Surrogate-model predictions for materials that may not exist (not first-principles results)

crystal & symmetry & method & remark & result \\
\hline
TiAl(101)/calcite-type MgCO$_3$(10$\bar{1}$4) & - & ML-r2SCAN+rVV10 with HSE06 band edges & - & electron injection barrier 2.2 eV \\
Sc$_3$CoSi$_2$Ni$_4$Ge$_4$Ru(101) slab & I4mm & an ML model of the study of adsorption in HSE06+D4 (starting from r2SCAN+rVV10's structures) & - & adsorption energy ΔE_H calculated with HSE06+D4 -0.9 eV \\
TiOs/Ge(001) & - & ML-r²SCAN & - & interface energy 1.3 J m-2 \\
LaTi$_4$ & R32 & ML-r²SCAN & - & modulus of rigidity 28 GPa \\
LuCo$_2$Mn$_3$(PO$_4$)$_6$ & P1 & ML-r2SCAN+U & - & average electron effective mass 1.8 m_0 \\
Pnma PtSi(101)/Pnma LaYO$_3$(110) contact & - & ML-r2SCAN+rVV10 with HSE06 band edges & this method failed a lab check & electron injection barrier 3.3 eV \\
GeB$_2$P$_4$O$_{11}$ & C2 & ML-HSE & - & static dielectric constant κ 5.9 \\
In$_{0.25}$Al$_{0.75}$N/Mg$_{0.25}$Zn$_{0.75}$O heterojunction on Al$_{0.1875}$Ga$_{0.8125}$N(0001) & - & ML-HSE06 + spin-orbit coupling & this method failed a lab check & CBO (Mg$_{0.25}$Zn$_{0.75}$O relative to In$_{0.25}$Al$_{0.75}$N) -0.1 eV \\